A fitted model's guesses for real and hypothetical materials (not calculations).

Task: estimate the ML-DFT (r2SCAN) result for Pt5Hg3 (space group C2/m).
Answer: predicted E_gap 0.0 eV

Q: What does ML-DFT (r2SCAN) give for ordered Sr0.25Ca0.75Pd2(0001) surface (space group R3m, No. 160)?
A: The specific surface energy is 1.1 J/m².

Q: What does ML-DFT (r2SCAN) give for Dy4Ge3Ru4N2O17 (space group Fd-3m) (remark: without LO-TO splitting)?
A: The highest phonon wavenumber at q = 0 (without LO–TO splitting) is 800 1/cm.

Q: What does ML-hybrid DFT (HSE06) give for CoCrTeO6 (space group P-31c, No. 163)?
A: The conduction-band effective mass is 4 m_e.